## InTi3Se6 (space group P-3m1, #164)
ML-r2SCAN+rVV10 results
interband ε2 (1.5 eV): 15

## YbAuAs (space group Imm2)
ML-r²SCAN results
interband ε2 (1.5 eV): 10

## Mn2Ni2Ir (space group C2/m, #12)
ML-r²SCAN results
interband ε2 (1.5 eV): 40

## SrMgInSn2 (space group I-4m2, #119)
ML-r²SCAN results
interband ε2 (1.5 eV): 20

## HoMn6Fe6P7 (space group P4/mmm, #123)
ML-r²SCAN results
interband ε2 (1.5 eV): 26

## Y13Ti13Cd2In2 (space group Cmme)
ML-r²SCAN results
interband ε2 (1.5 eV): 26

## Pt3AgB (space group Pm-3m)
ML-r²SCAN results
interband ε2 (1.5 eV): 39

## LiCoPdRh (space group I-4m2, #119)
ML-r²SCAN results
interband ε2 (1.5 eV): 34

## Y2TlSi2 (space group I4/mmm, #139)
ML-r²SCAN results
interband ε2 (1.5 eV): 22

## BiCuIrO5 (space group P-1, #2)
ML-r2SCAN+U results
interband ε2 (1.5 eV): 5.8

## Er4PtGa12 (space group P4/mmm, #123)
ML-r²SCAN results
interband ε2 (1.5 eV): 37

## YRu2SiAs (space group I4mm)
ML-r²SCAN results
interband ε2 (1.5 eV): 13